1. Sr6YGa(BO3)6 (0001) [R-3], from the bulk band edges: ML-r²SCAN valence band maximum below the vacuum level 5.91 eV
2. ZrSiS–ML HfSe2 interface: ML-r2SCAN+rVV10 rigid work of separation 0.27 J/m2
3. BaRhTeO6 (0001) [P-31c], from the bulk band edges: ML-r²SCAN valence band maximum below the vacuum level 3.08 eV
4. FeGa15Bi8P8 [C2], (20-3) surface: ML-r2SCAN+rVV10 surface energy σ 0.74 J/m2